Estimates, from a fitted model

Columns: ML-estimated elastic constant C33 [GPa]; ML-estimated enthalpy of formation ΔH_f [eV/atom]; ML-estimated Debye temperature θ_D [kelvin]; ML-estimated average volume per atom [Å^3]
NaLi₃Cr₂O₈: 90, -2.1, 420, 12.51
Sn₁.₈₉P₀.₁₁: 80, -0.04, 190, 28.0
Cu₀.₈₅Sn₀.₁₅F₂: 110, -1.9, 320, 12.47
SrBrI: 38, -2.2, 160, 35.2
hexagonal Os₂Tb (space group P6₃/mmc): 330, -0.28, 260, 17.89
Te₀.₇₅O₀.₂₅: 72, -0.38, 170, 26.6
MgGaO₂: 250, -2.6, 560, 11.23
Mg₀.₉₅Mn₀.₀₅O₂H₂: 50, -1.9, 570, 8.17
SrB₂Ni₂C: 210, -0.34, 490, 11.75
Se₀.₀₆O₁.₉₄: 18, 0.09, 210, 14.64
KRbSO₄: 56, -2.1, 290, 16.49
Na₂SnSi₃O₉: 170, -2.8, 560, 12.07
rhombohedral Cr₂GeO₄ (space group R-3): 300, -2.1, 500, 11.23
Ag₃Al: 120, -0.09, 230, 16.51
tetragonal SnZrO₄ (space group I4₁/amd): 340, -2.9, 500, 12.28
HoCu2CB2: 260, -0.36, 390, 11.39
Si₃Au₅: 180, -0.04, 200, 16.64
F₂: 11, -0.22, 160, 15.15
AgRhSe₂: 130, -0.35, 190, 19.78
Na₈CeO₆: 100, -2.0, 460, 14.18
Ca₃MnSb₂O₉: 230, -2.5, 500, 12.34
Yb₂Nd₄O₉: 210, -3.8, 370, 15.32
Hf0.044Al0.5472Zn0.044In0.3648N: 290, -1.0, 560, 12.37
LuSeO₄: 250, -2.3, 360, 12.94